* amorphous SiO2–HfO2 dielectric stack incorporating a layer of U–Gd–O with cation fractions of 75% U and 25% Gd: ML-r2SCAN (remark: a learned potential made the glass; this method failed a lab check; the HfO2 is largely crystalline) threshold voltage shift ΔVth -0.213 V
* amorphous SiO2/HfO2 with an oxide layer of 75% Tl and 25% Ge: ML-r2SCAN (remark: a learned potential made the glass; this method failed a lab check; the HfO2 is largely crystalline) threshold voltage shift ΔVth -1.059 V
* amorphous SiO2–HfO2 dielectric stack incorporating a layer of Nb–Ti–O with cation fractions of 50% Nb and 50% Ti: ML-r2SCAN (remark: a learned potential made the glass; this method failed a lab check; the HfO2 is largely crystalline) threshold voltage shift ΔVth -0.164 V
* amorphous SiO2–HfO2 dielectric stack incorporating a layer of Yb–Zr–O with cation fractions of 75% Yb and 25% Zr: ML-r2SCAN (remark: a learned potential made the glass; this method failed a lab check; the HfO2 is largely crystalline) threshold voltage shift ΔVth -0.199 V